Surrogate-model predictions for possibly hypothetical materials (not calculations)

Calculations on the InSb/Hg0.125Cd0.25Mg0.625Te interface, (001) orientation, at the in-plane lattice constant of InSb with ML-HSE06 + SOC (remark: this method failed a lab check) yield a band offset VBM(first layer) − VBM(second layer) of 0.98 eV.

With ML-r²SCAN+rVV10 with HSE06 band edges, we obtain for monolayer h-BN on HfN(100) (remark: this method failed a lab check) an electron Schottky barrier of 0.75 eV.

Calculations on Au2 Ga4 S8 Zn1 (#1) with ML-r²SCAN, quasi-harmonic to first order yield a direction-averaged linear expansion coefficient αL(300 K) computed with the r2SCAN functional of 9.8 ppm/°C.

With ML-r²SCAN+rVV10, we obtain for amorphous S88P12 oxide (remark: a learned potential made the glass) a density (d) of 2.86 g/cc.

Calculations on Al15SbSe16S8 (Cm) with ML-hybrid DFT (HSE06) yield an estimated bandgap of 3.00 eV.

Calculations on Pb1 Pt1 S4 (#12) with ML-r²SCAN and r²SCAN+rVV10 yield an optical dielectric constant of 11.1.

Calculations on CaRu2O6 (P-31m) with ML-r²SCAN, quasi-harmonic to first order yield a direction-averaged linear expansion coefficient αL(300 K) computed with the r2SCAN functional of 6.1 ppm/°C.

Calculations on Ba5 Cl1 Pb3 (#12) with ML-DFT (r2SCAN) yield an estimated bandgap of 0.00 eV.